According to ML-r2SCAN+rVV10, C8H10Br4NiO6S2 in P-1 has a frequency of the highest longitudinal optical (LO) mode at the Γ point of 3397 cm-1. According to ML-r2SCAN, TiTaCo6 in Fm-3m has a vF,rms of 3.07 ×10⁵ m/s. According to ML-r2SCAN+U, K5NaAm2(SO4)6 in C2/m has an n-type DOS effective mass of 15.6 mₑ. At the ML-r2SCAN level, Sc5InGaAg12Pt4 in Amm2 shows a reflectivity (450 nm) of 49.0 %. At the ML-r2SCAN level, Rh3Ga4 in C2/m shows a F_vib including zero-point energy at 200 K of 4.9 meV per atom. According to ML-r2SCAN, Li3Mg2TaO6 in C2/m has a splitting between the lowest and second-lowest conduction bands of 0.30 eV. According to ML-r2SCAN, HfSePtCu in I-4m2 has a resistivity–mean free path product along the worst axis of 53 ×10⁻¹⁶ Ω m². At the ML-r2SCAN level, YRhIn in P-6m2 shows a ρλ of 12.9 ×10⁻¹⁶ Ω m².